At the ML-r²SCAN+rVV10 level, V_Ca⁰ in CaCd3Se4 in No. 215 (Ca-rich limit) shows a formation energy of 6.35 eV.
According to ML-r2SCAN meta-GGA, a neutral O vacancy in Na3Sr5Ge4Ta4O24 in P-43m (O-rich) has a formation energy of 4.43 eV.
At the ML-r2SCAN meta-GGA level, a neutral O vacancy in NaSr3OsO6 in R-3c (O-rich) shows a formation energy of 4.98 eV.
According to ML-r2SCAN meta-GGA, a neutral N vacancy in La3HfN4 in R-3m (N-rich) has a formation energy of 3.48 eV.
According to ML-r2SCAN meta-GGA, a neutral Ge vacancy in SmCu2Ge2 in I4/mmm (Ge-rich) has a formation energy of 2.13 eV.
At the ML-r²SCAN+rVV10 level, V_Ta⁰ in TaTe2 (tantalum ditelluride) in No. 194 (Ta-rich limit) shows a formation energy of 3.09 eV.
According to ML-r2SCAN meta-GGA, V_O⁰ in O6Pb3W in No. 15 (O-rich limit) has a formation energy of 4.03 eV.
At the ML-r2SCAN meta-GGA level, V_Ir⁰ in Al4IrNiRh2 in No. 166 (Ir-rich limit) shows a formation energy of 1.55 eV.